# Surrogate-model predictions for possibly hypothetical materials (not first-principles results)

Within ML-DFT-r2SCAN, Si3B3O9N [#155] is found to have an ε_elec from r2SCAN of 2.2.

Within ML-r²SCAN and r²SCAN+rVV10, CsEuI3 [Pnma] is found to have a clamped-ion dielectric permittivity ε(∞) of 3.4.

FrCsPa2As4 (francium cesium protactinium arsenide) [#2] was studied in ML-DFT-r2SCAN, where its ε_elec from r2SCAN equals 9.

Within ML-r²SCAN and r²SCAN+rVV10, BaSrAg2AsP [#2] is found to have a clamped-ion dielectric permittivity ε(∞) of 12.